Calculated results with some random noise added

When Si on La's site next to Y on La's site in hexagonal La2O3 (space group P-3m1) is calculated with approximate HSE06, the binding energy of the complex ((Si(La)–Y(La))• from Si(La)• + Y(La)×, > 0 is attractive) is 0.37 eV.
We ran approximate HSE06 on a F-on-O substitution next to a Mg-on-Hf substitution (F(O)–Mg(Hf)) in ferroelectric orthorhombic HfO2 and found that its binding energy of the complex ((F(O)–Mg(Hf))′ from F(O)• + Mg(Hf)′′, > 0 is attractive) is 0.71 eV.
When a Si-on-As substitution next to a Zn-on-Ga substitution (Si(As)–Zn(Ga)) in zinc-blende GaAs is calculated with approximate HSE06, the binding energy of the complex ((Si(As)–Zn(Ga))′ from Si(As)′ + Zn(Ga)′ + h⁺, > 0 is attractive) is 0.09 eV.
When a Mg-on-Hf substitution next to an Y-on-Hf substitution (Mg(Hf)–Y(Hf)) in monoclinic ZrHfO4 (space group Pc) (long-range-ordered alloy) is calculated with approximate HSE06 (remark: Mg_Hf–Y_Hf can rearrange into a lower defect; the host may rearrange around Mg_Hf(0)), the binding energy of the complex ((Mg(Hf)–Y(Hf))′ from Mg(Hf)× + Y(Hf)′, > 0 is attractive) is 1.11 eV.